Learned estimates of DFT results for real and hypothetical materials (not calculations).

At the ML-HSE06 hybrid DFT level, Sr2Sn2Ge (Fdd2) shows an estimated electronic band gap of 0.0 eV.

At the ML-HSE06 hybrid DFT level, Na3Sr2TaO6 (Fddd) shows an estimated electronic band gap of 5.5 eV.

According to ML-HSE06 hybrid DFT, Ba3Co2WO9 (P2_1) has an estimated electronic band gap of 2.8 eV.

At the ML-HSE06 hybrid DFT level, K4Ca4Mn7V6Ni4O39 (R32) shows an estimated electronic band gap of 2.9 eV.

At the ML-DD-RSH-CAM with spin-orbit coupling level, BiCa2PO6 (P2_1) shows an estimated electronic band gap of 5.8 eV.

At the ML-GW (G₀W₀@r2SCAN) level, copper(II) chromate (P-1) shows an estimated electronic band gap of 2.1 eV.

At the ML-HSE06 hybrid DFT level, Gd9Sc2Ga3S21 (R3) shows an estimated electronic band gap of 3.1 eV.

According to ML-G0W0 with spin-orbit coupling, AgMg3Pd(VO4)3 (C2/c) has an estimated electronic band gap of 2.8 eV.

According to ML-HSE06 hybrid DFT, Pd9ZnAl2 (P4/mmm) has an estimated electronic band gap of 0.0 eV.

At the ML-HSE06 hybrid DFT level, CrNpO4 (C2/c) shows an estimated electronic band gap of 2.5 eV.

According to ML-GW (G₀W₀@HSE06), La4CuSiPS7 (R3m) has an estimated electronic band gap of 2.5 eV.

According to ML-HSE06 hybrid DFT, Sr6ZnCu3O10 (P6_3mc) has an estimated electronic band gap of 2.9 eV.

At the ML-HSE06 hybrid DFT level, MgZr2As2 (P-3m1) shows an estimated electronic band gap of 0.0 eV.

At the ML-HSE06 hybrid DFT level, Ba2P6O17 (P2_1/c) shows an estimated electronic band gap of 7.5 eV.

At the ML-HSE06 hybrid DFT level, LiMoY2O8 (Cmmm) shows an estimated electronic band gap of 1.2 eV.

According to ML-HSE06 hybrid DFT, TeS (Fddd) has an estimated electronic band gap of 0.9 eV.

According to ML-HSE06 hybrid DFT, Ba2TaO5 (P-1) has an estimated electronic band gap of 4.6 eV.

At the ML-HSE06 hybrid DFT level, SrSnSi2O6 (C2/c) shows an estimated electronic band gap of 4.3 eV.

According to ML-HSE06 hybrid DFT, InAlTe3 (Cm) has an estimated electronic band gap of 1.2 eV.

According to ML-HSE06 hybrid DFT, LiCuMgGeS4 (P2_1) has an estimated electronic band gap of 3.0 eV.

According to ML-HSE06 hybrid DFT, KBaTaSiO6 (F-43m) has an estimated electronic band gap of 4.5 eV.

According to ML-HSE06 hybrid DFT, K3LaY2Te6 (Pmma) has an estimated electronic band gap of 1.9 eV.

According to ML-HSE06 hybrid DFT, YPdRuO5 (P2_1/c) has an estimated electronic band gap of 1.3 eV.

According to ML-HSE06 hybrid DFT, aluminum fluoride (P-1) has an estimated electronic band gap of 10.2 eV.